1. ZnMgOS (11-20) surface [R3m]: an ML model of the study of adsorption in HSE06 (starting from r²SCAN's structures) HSE06 adsorption energy of H 1.18 eV